Within ML-r²SCAN with HSE06 band edges, a Li_Mg center in GaMg2CuS4 in I-42m, tetragonal (remark: further charges may be stable) is found to have an E(0/-) - E_VBM of 0.7 eV.
A Bi_Hf center in HfNiBi2O6 in P2_1/c, monoclinic was studied in ML-HSE (remark: further charges may be stable), where its E(0/-) - E_VBM equals 1.0 eV.
Within ML-r²SCAN with HSE06 band edges, an Al_Si center in HgCu2SiTe2S2 in C2, monoclinic (remark: further charges may be stable) is found to have an E(0/-) - E_VBM of 0.0 eV.
A Ga_Si center in SiO2 in P3_221, trigonal was studied in ML-HSE (remark: further charges may be stable), where its E(0/-) - E_VBM equals 1.5 eV.
S on Sn's site in GeSnS3 in P21/c was studied in ML-HSE (remark: further charges may be stable), where its E(0/-) - E_VBM equals 0.7 eV.
A Si_N center in In3AlN4 in P6_3mc, hexagonal was studied in ML-r²SCAN (remark: further charges may be stable), where its E(0/-) - E_VBM equals 1.4 eV.
A W_Sb center in double perovskite YSr2SbO6 was studied in ML-HSE (remark: further charges may be stable), where its E(0/-) - E_VBM equals 4.7 eV.
Al on Si's site in Ba2SiO4 in Pnma was studied in ML-r²SCAN with HSE06 band edges (remark: further charges may be stable), where its E(0/-) - E_VBM equals 1.2 eV.
A Ga_S center in Ga2S3 in Cc, monoclinic was studied in ML-HSE (remark: further charges may be stable), where its E(0/-) - E_VBM equals 2.1 eV.
Within ML-HSE, an At_Se center in Rb3GePSe7 in P-1, triclinic (remark: further charges may be stable) is found to have an E(0/-) - E_VBM of 1.4 eV.
A Cl_N center in C9H12ClN3O4 in P-1, triclinic was studied in ML-r²SCAN with HSE06 band edges (remark: further charges may be stable), where its E(0/-) - E_VBM equals 3.0 eV.
Within ML-HSE, a Co_Ta center in TaHoO4 in C2/c, monoclinic (remark: further charges may be stable; 4f levels left out) is found to have an E(0/-) - E_VBM of 1.0 eV.
Within ML-HSE, interstitial F in Ca4N2ClF in R-3m (remark: further charges may be stable) is found to have an E(0/-) - E_VBM of 0.8 eV.
Within ML-r²SCAN with HSE06 band edges, P on Si's site in ZnSiO3 in C2/c (remark: further charges may be stable) is found to have an E(0/-) - E_VBM of 5.2 eV.
Fe on Mg's site in MgAl2S4 in Pnma was studied in ML-HSE (remark: further charges may be stable), where its E(0/-) - E_VBM equals 3.5 eV.
Within ML-HSE, Ni on Sn's site in SrCaSn in Pnma (remark: further charges may be stable) is found to have an E(0/-) - E_VBM of 0.4 eV.